crystal  symmetry  case  method  remark  result
ZnBeS₂(001) surface  P4₂/mnm, no. 136  -  ML-r2SCAN  -  ionization energy 6.3 eV
Ba₄Zr₂SnO₁₀  I4/mmm, no. 139  -  ML-r2SCAN  -  effective mass of electrons 0.6 mₑ
a-SiO₂/(Ba,Na)O_x/a-HfO₂ (Ba:Na = 50:50 in the interlayer)  -  -  ML-r2SCAN  a learned potential made the glass; this method failed a lab check; the HfO2 is largely crystalline  ΔV_T -1.50 V
Mo₃Si(100) on β-W(110), fit 2  -  -  ML-r2SCAN+rVV10  this method failed a lab check  work of separation 5.9 J/m^2
bismuth in tantalum at 600 K  -  -  ML-r2SCAN  -  GB segregation free energy -0.7 eV
AgMg(110)/ZnWO₄(010) interface  -  -  ML-r2SCAN+rVV10  this method failed a lab check  work of separation 1.0 J/m^2
junction between SiGe (Ge content 93.75%) and SiGe (Ge content 28.125%), pseudomorphic on Si(001)  -  -  ML-HSE06+SOC  this method failed a lab check  CBO (Si₀.₇₁₈₇₅Ge₀.₂₈₁₂₅ relative to Si₀.₀₆₂₅Ge₀.₉₃₇₅) -0.3 eV
Ce₂Ni₅C₃(221) surface  P4/mbm, no. 127  -  ML-r2SCAN  -  surface energy per unit area 1.6 J/m^2
strontium aluminate  P2₁, no. 4  -  ML-HSE06  -  ε_∞ 2.7
Y in Pd at 400 K  -  -  ML-r2SCAN  -  GB segregation free energy -0.5 eV
4H-SiC(000-1) covered by ZrNi₃  -  -  ML-r2SCAN with HSE06 band edges  this method failed a lab check  Schottky barrier Φ_n 1.3 eV
Ba₂GaGeN  P2₁/m, no. 11  point defect Si(N)  ML-r2SCAN+rVV10 with HSE06 band edges  further charges may be stable  (+1/0) donor level above the valence band 0.2 eV